Surrogate-model predictions for real and hypothetical materials (not calculations)

ML-r2SCAN+rVV10 with HSE06 band edges predicts that 1L antimonene contacted by hafnium ditelluride (remark: this method failed a lab check) has an electron barrier of 1.39 eV.

ML-r2SCAN+U+rVV10 gives VCl3·6H2O in No. 15 an electron effective mass of 33 electron masses.